These calculated values have been blurred a little, so none is exact

## beta-Si3N4, complex formed by Mg incorporated on the Si sublattice and P incorporated on the Si sublattice (Mg_Si–P_Si)
approximate hybrid DFT (HSE06) results
transition level below conduction band (0/-1): 4.95 eV

## zircon-type HfSiO4, P incorporated on the Si sublattice (P_Si)
approximate hybrid DFT (HSE06) results
remark: some electrons of P_Si(-3) may be the host's own
transition level below conduction band (-1/-3): 0.39 eV

## diamond (C), complex formed by substitutional Mg and substitutional S (Mg_C–S_C)
approximate hybrid DFT (HSE06) results
transition level below conduction band (+2/+1): 4.54 eV

## monoclinic HfO2, complex formed by N incorporated on the O sublattice and the Cu interstitial (N_O–Cu_i)
approximate hybrid DFT (HSE06) results
remark: the host may rearrange around N_O–Cu_i(+6); N_O–Cu_i(+6) may not be converged; N_O–Cu_i(+5) may not be converged
transition level below conduction band (+6/+5): 5.04 eV